ordered Ca₀.₅Sr₂.₅As₂ [C2/m, no. 12] / ML-r2SCAN+rVV10 / shear sound velocity 2.01 km s⁻¹
Hf4Nb3Cr4Te3Ir4 [P21/c] / ML-r2SCAN / root-mean-square Fermi velocity 2.23 ×10⁵ m/s
LaHgF6 [P-1] / ML-r2SCAN shifted to the HSE06 gap / optical absorption edge at 1 μm⁻¹ (direct transitions only) 2.16 eV
Zn₀.₁₂₅Mg₀.₈₇₅S₀.₈₁₂₅Te₀.₁₈₇₅/AlGaAs (Al content 50%) interface, strained to InP (110) / ML-HSE06+SOC / predicted band gap Eg of Al₀.₅Ga₀.₅As 1.28 eV